Estimated by a model fitted to DFT

silicon, Ga at a site normally held by Si immediately neighbouring one Pd atom in place of a host Si atom
functional: ML-predicted HSE06
remark: shallow levels aren't counted
energy of the 0/-1 transition above the valence band top: 0.78 eV

diamond, 1NN complex of Sb substituting for C with an interstitial Ni atom
functional: surrogate HSE06
pair binding energy at total charge +2: -1.1 eV

4H-SiC in P63mc, Co_Si-Ga_Si complex
functional: ML-predicted HSE06
remark: shallow levels aren't counted
position of the -2/-3 level above the VBM: 2.42 eV

HfO2, Be_Hf with a neighbouring V_Hf in charge state -6, polar orthorhombic
functional: surrogate r2SCAN
migration energy: 2.01 eV

HfZrO4 in Pc, nearest-neighbour pair of the La-on-Hf substitution and Ti on the Zr sublattice, an ordered alloy
functional: ML-predicted HSE06
binding energy (positive if they attract) (between neutral defects): 0.34 eV

h-BN in P63/mmc, nearest-neighbor pair of a V_N vacancy and substitutional Ga on the B sublattice
functional: ML-predicted HSE06
complex binding energy, Ga_B(0) + v_N(-1) → Ga_B–v_N(-1): 3.88 eV

TiN, Re substituting N and migrating via a N vacancy, rock-salt
functional: ML-r2SCAN
diffusion barrier: 3.74 eV

ZrO2, -6 state of the Zn_Zr-V_Zr pair, monoclinic
functional: ML-predicted r2SCAN
long-range migration barrier: 2.08 eV

In2O3 in Ia-3, As migration by the vacancy mechanism, bixbyite, on O's site, paired with a vacancy of O, charge -1
functional: ML-r2SCAN
rate-limiting migration barrier: 2.81 eV

cubic Y2O3, Al on Y's site next to In on Y's site
functional: ML-HSE06
energy gain upon Al_Y(0) + In_Y(-2) → Al_Y–In_Y(-2): 0.46 eV

In0.5Ga0.5As, with In and Ga in alternate (001) planes (the real alloy is mostly random), Sc at a site normally held by Ga and the O_i defect side by side
functional: ML-HSE06
binding energy in the neutral charge state: 0.31 eV

α-Al2O3, Mg_Al substitutional defect with interstitial Mn as its nearest neighbour
functional: estimated HSE06
remark: shallow levels aren't counted
0/-1 level, VBM-referenced: 5.89 eV

rutile TiO2, substitutional Mo on the Ti site and substitutional Re on the Ti site on neighbouring sites
functional: ML-estimated HSE06
remark: shallow levels aren't counted
transition level above valence band (+5/+4): 1.95 eV

litharge-type SnO, La at a Sn site next to Nb replacing a Sn atom
functional: ML-predicted HSE06
binding energy of the neutral pair: 0.84 eV

wurtzite ZnO, Fe at an interstitial site with the N_O substitutional defect as its nearest neighbour
functional: estimated HSE06
remark: shallow levels aren't counted
+1/0 charge-state transition energy above the VBM: 2.05 eV

bulk 2H-WSe2, Ge_int in the -2 charge state
functional: surrogate HSE06
migration barrier: 1.26 eV

WC-type TaN, Cl_N-V_N pair
functional: ML-predicted r2SCAN
activation energy for migration: 4.56 eV

zircon-type ZrSiO4, migration of the vanadium interstitial, net charge 0
functional: ML-predicted hybrid DFT (HSE06)
migration barrier: 0.82 eV

rhombohedral LaAlO3, hafnium atom occupying a lanthanum site paired with interstitial cobalt
functional: ML-HSE06
remark: shallow levels aren't counted
+2/+1 charge-state transition energy above the VBM: 4.2 eV

orthorhombic Si2N2O, B_Si-F_i pair
functional: surrogate HSE06
remark: shallow levels aren't counted
-1/-2 thermodynamic level (from VBM): 2.72 eV

Y3Al5O12, Ta_i(+5), garnet
functional: surrogate r2SCAN
long-range migration barrier: 1.82 eV

TaC, Ta-site P with an adjacent Ta vacancy, rock-salt
functional: estimated r2SCAN
migration barrier: 4.7 eV

BAs, diffusing Se interstitials in the +2 charge state, zinc-blende
functional: ML-predicted HSE06
long-range migration barrier: 2.05 eV

wurtzite AlN, Ca in place of one Al atom paired with a K_i interstitial
functional: ML-estimated HSE06
remark: shallow levels aren't counted
ε(+2/+1) − E_V: 0.09 eV